# Neural-network predictions (not simulated directly)

a-HfSiO4–Mn interface
functional: ML-r2SCAN
remark: a learned potential made the glass; this method failed a lab check
eWF: 4.35 eV

Pnnm InS(010) on R3m KBrO3(11-20)
functional: ML-r2SCAN+rVV10
remark: this method failed a lab check
work of separation W_sep: 0.48 J m⁻²

amorphous Ni63Si37 oxide
functional: ML-r2SCAN
remark: a learned potential made the glass
static dielectric constant ε0: 8.1

Y2Sc3NiS4 (201) surface [Cmcm]
functional: ML-r2SCAN+rVV10
work function Φ: 3.04 eV

IrSn on CdZnTe2(001)
functional: ML-r2SCAN with HSE06 band edges
remark: this method failed a lab check
Ec − EF at the interface: 0.71 eV

Sr3Sc2O6 [I4/mmm], substitutional Na on the Sr site (Na_{Sr})
functional: ML-HSE06
remark: further charges may be stable
(+1/0) level relative to the valence band maximum: 0.17 eV

P63/mmc GaS(0001) on R-3m RbDyS2(10-14)
functional: ML-r2SCAN+rVV10
remark: this method failed a lab check
work of separation W_sep: 0.27 J m⁻²

CsSmTe2 [R-3m]
functional: ML-r2SCAN
ion-clamped dielectric constant (r²SCAN): 5.90

CsK7Rb8La2Te14 [Pbam], neutral Te vacancy, Te-rich
functional: ML-r2SCAN+rVV10
defect formation enthalpy ΔHf: 0.96 eV

KNi4(PO4)3 [R3c]
functional: ML-r2SCAN
shear modulus of elasticity: 59 GPa

MnMo on amorphous ZrO2
functional: ML-r2SCAN
remark: a learned potential made the glass; this method failed a lab check
eWF: 4.08 eV

Co(0001) coating on CeO2(111)
functional: ML-r2SCAN+rVV10 with HSE06 band edges
Ec − EF at the interface: 0.77 eV